{"compound": "Nb3Mo on amorphous HfSiO4 with 7 O/nm² between them", "method": "ML-r2SCAN", "remark": "a learned potential made the glass; this method failed a lab check", "EWF [eV]": 4.54}
{"compound": "Mo host with O solute at T = 400 K", "method": "ML-r2SCAN", "grain boundary segregation free energy [eV]": -2.66}
{"compound": "Ba5SeS4", "space_group": "Immm", "system": "neutral Ba vacancy, Ba-rich", "method": "ML-r2SCAN+rVV10", "defect formation energy [eV]": 7.41}
{"compound": "Mo2CoSb2(112) slab", "space_group": "Immm", "method": "ML-RPBE", "RPBE ΔE_ads(*O) [eV]": -0.39}
{"compound": "Ca2Pd3Fe4", "space_group": "Fmmm", "method": "ML-HSE06", "predicted energy gap [eV]": 0.00}
{"compound": "In0.875Ga0.125As0.875Sb0.125/Hg0.1875Zn0.375Cd0.125Mg0.3125S on InP(001)", "method": "ML-HSE06 + SOC", "remark": "this method failed a lab check", "CBM of the second layer relative to the first layer [eV]": 0.52}
{"compound": "ScSnB", "space_group": "P-6m2", "system": "(0001) surface", "method": "ML-r2SCAN", "E_ads(Cl) from r2SCAN [eV]": -0.84}
{"compound": "InxAl1−xN (x = 0.25)–InxAl1−xN (x = 0.1875) heterointerface, pseudomorphic on GaN(0001)", "method": "ML-HSE06 + SOC", "remark": "this method failed a lab check", "CBM of the second layer relative to the first layer [eV]": 0.26}
{"compound": "amorphous Si61Sc21Fe18 oxide", "method": "ML-r2SCAN with HSE06's shift", "remark": "a learned potential made the glass; this method failed a lab check", "predicted optical band gap (Tauc) [eV]": 5.00}
{"compound": "germanium-antimony-selenium glass (15 at.% Ge, 13 at.% Sb and 72 at.% Se)", "method": "ML-r2SCAN", "remark": "a learned potential made the glass", "static k value": 12.1}
{"compound": "K2Co2O5", "space_group": "Cmcm", "method": "ML-r2SCAN", "shear modulus [GPa]": 15.3}
{"compound": "Mn2SnS4(100) slab", "space_group": "Imma", "method": "ML-r2SCAN", "WF [eV]": 5.35}